{"compound": "Li2PtS2", "space_group": "Immm", "method": "ML-r2SCAN meta-GGA", "first moment of the normalized phonon density of states [cm-1]": 244}
{"compound": "CsZn4(AcO3)3", "space_group": "P2/c", "method": "ML-r2SCAN meta-GGA", "first moment of the normalized phonon density of states [cm-1]": 256}
{"compound": "FeNaSe2", "space_group": "Fddd", "method": "ML-r2SCAN meta-GGA", "first moment of the normalized phonon density of states [cm-1]": 144}
{"compound": "Pt3Se4", "space_group": "R-3m", "method": "ML-r²SCAN+rVV10", "first moment of the normalized phonon density of states [cm-1]": 157}
{"compound": "AgCu2Y2", "space_group": "Cmmm", "method": "ML-r2SCAN meta-GGA", "first moment of the normalized phonon density of states [cm-1]": 119}
{"compound": "Bi2CrO8Te", "space_group": "Cmmm", "method": "ML-r2SCAN meta-GGA", "first moment of the normalized phonon density of states [cm-1]": 327}
{"compound": "Cu2FeLuO4", "space_group": "P-3m1", "method": "ML-r²SCAN+U", "first moment of the normalized phonon density of states [cm-1]": 306}
{"compound": "CrZn5", "space_group": "P6322", "method": "ML-r2SCAN meta-GGA", "first moment of the normalized phonon density of states [cm-1]": 143}